Machine-learning estimates, not calculations

crystal; theory; remark; result
Pna21 BeSiN2(010) on R-3c IrF3(10-11); ML-estimated r²SCAN+rVV10; -; separation work 2.18 J m⁻²
cubic iron rhodium (110)/tetragonal copper indium telluride (001) stack; ML-estimated r²SCAN+rVV10; this method failed a lab check: work of separation; separation work 1.78 J m⁻²
orthorhombic zirconium disilicide (010)/orthorhombic GeAsSe(001) stack; ML-estimated r²SCAN+rVV10; this method failed a lab check: work of separation; separation work 2.14 J m⁻²
tetragonal thorium tetrachloride (101)/tetragonal Cu2HgSiTe4(110) stack; ML-estimated r²SCAN+rVV10; -; separation work 0.34 J m⁻²
tetragonal MgAs4(101)/orthorhombic calcium titanate (010) stack; ML-estimated r²SCAN+rVV10; -; separation work 0.76 J m⁻²
cubic NbRh3(100)/hexagonal Zr5Ge3(10-10) stack; ML-estimated r²SCAN+rVV10; -; separation work 4.75 J m⁻²
cubic copper(111)/tetragonal copper gallium diselenide (101) stack; ML-estimated r²SCAN+rVV10; this method failed a lab check: work of separation; separation work 1.41 J m⁻²
hexagonal zirconium(0001)/rhombohedral AgScO2(0001) stack; ML-estimated r²SCAN+rVV10; this method failed a lab check: work of separation; separation work 3.34 J m⁻²
iridium(001)/vanadium disilicide (11−21) (C40 structure); ML-estimated r²SCAN+rVV10; this method has passed no lab check, and failed one on pairs that react; ideal work of separation (W_sep) 5.13 J m⁻²
calcium(001)/germanium dioxide (0001) (quartz structure); ML-estimated r²SCAN+rVV10; this method failed a lab check: a work of adhesion's change between two substrates; ideal work of separation (W_sep) 2.41 J m⁻²
Fd-3m YPt2(111) on Fm-3m Ir(111); ML-estimated r²SCAN+rVV10; -; separation work 4.34 J m⁻²
Fm-3m Al(100) on F-43m ZnS(110); ML-estimated r²SCAN+rVV10; this method failed a lab check: work of separation; separation work 0.65 J m⁻²